Approximate values from a learned model for possibly hypothetical materials (not simulated directly):

ML-PBEsol predicts that H8Hf3Zr2 [Pnma] has a K0 of 147 GPa.